Learned estimates of DFT results (not first-principles results):

With ML-r²SCAN+rVV10, we obtain for Sr3ThSe7 in Imm2 (remark: without LO-TO splitting) an ω_max(Γ) of 260 1/cm.
Calculations on silicon-arsenic-tellurium glass (25 at.% Si, 24 at.% As and 51 at.% Te) with an ML model of a learned potential yield a mass density of 4.51 g/cm^3.
Calculations on BaSr₁₂Pb₃O₁₆ in C2/m with ML-r²SCAN yield a static relative permittivity of 35.3.
Calculations on gold at an interstitial site (Auᵢ) in MgSe in Fm3̄m (growth conditions giving the lowest defect formation energy) with ML-r²SCAN+rVV10 with HSE06 band edges (remark: further charges may be stable) yield a formation energy ΔEf with the Fermi level at the center of the bandgap of 2.38 eV.